crystal  symmetry  theory  daylight through a 10 nm film [%]
cesium copper fluoride (CsCu$_{2}$F$_{6}$)  #12  ML-r2SCAN+U  89
intermetallic Mg$_{3}$Ni$_{2}$Pd  #99  ML-r2SCAN meta-GGA  34.6
Dy$_{2}$Se$_{3}$In  #194  ML-r2SCAN meta-GGA  65.6
intermetallic Ca$_{4}$Ag$_{3}$Bi$_{8}$  #115  ML-r2SCAN+rVV10  52.2
intermetallic Sc$_{2}$Ni$_{3}$Co$_{2}$  #160  ML-r2SCAN meta-GGA  22.0
Hf2FeGe2AsPt2  P2/m  ML-r2SCAN meta-GGA  24.2
intermetallic Nb$_{3}$InGa$_{2}$  #65  ML-r2SCAN meta-GGA  24.8
intermetallic SrAl$_{8}$  #139  ML-r2SCAN meta-GGA  9.6
intermetallic Mn$_{2}$Pd$_{9}$In  #123  ML-r2SCAN meta-GGA  19.8
intermetallic YScIr$_{2}$  #123  ML-r2SCAN meta-GGA  40.4
MoNi9Ag2  P4/mmm  ML-r2SCAN meta-GGA  16.7
barium strontium arsenide (BaSrAs)  #156  ML-r2SCAN+rVV10  57.4
scandium cobalt germanide (Sc$_{4}$CoGe$_{3}$)  #25  ML-r2SCAN meta-GGA  29.8
Y$_{6}$BSe$_{3}$O$_{2}$  #12  ML-r2SCAN meta-GGA  58.4
BaCu$_{6}$Si$_{13}$Pt$_{6}$  #6  ML-r2SCAN meta-GGA  22.2
intermetallic Ca$_{3}$TiGa  #63  ML-r2SCAN meta-GGA  38.9
CaNi2Rh3  P6/mmm  ML-r2SCAN meta-GGA  18.6
CuPdIrB2  I-4m2  ML-r2SCAN meta-GGA  23.8
CaYGaSiB$_{4}$  #139  ML-r2SCAN meta-GGA  35.7
intermetallic SrIn$_{4}$Mg  #63  ML-r2SCAN meta-GGA  19.2
intermetallic NiPd$_{14}$Pt  #38  ML-r2SCAN meta-GGA  22.2
La2Zn5Ag8Pt3  P4/mmm  ML-r2SCAN meta-GGA  34.0
niobium titanium silicide (Nb$_{2}$TiSi$_{6}$)  #194  ML-r2SCAN meta-GGA  19.9
Ca6La3Y3Zn2Si4  Pmm2  ML-r2SCAN meta-GGA  29.4